- AlGaN2 (0001) with a Nb3Au2 overlayer: ML-r²SCAN interfacial energy per unit area (γ_int) 1.0 J/m^2
- In2AsP (110) with an α-FeSi2 overlayer: ML-r²SCAN interfacial energy per unit area (γ_int) 1.7 J/m^2
- InGaAs2 (001) with an osmium overlayer: ML-r²SCAN interfacial energy per unit area (γ_int) 1.8 J/m^2
- zinc selenide (110) with a V2Ga5 overlayer: ML-r²SCAN interfacial energy per unit area (γ_int) 1.1 J/m^2
- 3C-SiC (100) with a HfSn overlayer: ML-r²SCAN interfacial energy per unit area (γ_int) 1.6 J/m^2
- zinc oxide (0001) with an ErAu2 overlayer: ML-r²SCAN interfacial energy per unit area (γ_int) -2.2 J/m^2
- TiNi2Ga on GaAs(110): ML-r²SCAN interfacial energy per unit area (γ_int) 0.8 J/m^2
- cadmium sulfide (10-10) with a HfZn2 overlayer: ML-r²SCAN interfacial energy per unit area (γ_int) -0.2 J/m^2
- diamond (111) with a TaSn2 overlayer: ML-r²SCAN interfacial energy per unit area (γ_int) 3.5 J/m^2
- gallium phosphide (100) with a VIr overlayer: ML-r²SCAN interfacial energy per unit area (γ_int) 1.0 J/m^2
- PdSn4 on Si(001), with segregated Sc: ML-r²SCAN interfacial energy per unit area (γ_int) 0.5 J/m^2
- cadmium selenide (0001) with a SrVO3 overlayer: ML-r²SCAN interfacial energy per unit area (γ_int) 0.1 J/m^2
- InGaAs2 (001) with a TiIr overlayer: ML-r²SCAN interfacial energy per unit area (γ_int) 0.7 J/m^2
- β-Ga2O3 (010) with a Nb6C5 overlayer: ML-r²SCAN interfacial energy per unit area (γ_int) 1.5 J/m^2
- zinc sulfide (001) with a V3Ir overlayer: ML-r²SCAN interfacial energy per unit area (γ_int) 1.3 J/m^2
- WIr on ZnS(110): ML-r²SCAN interfacial energy per unit area (γ_int) 1.8 J/m^2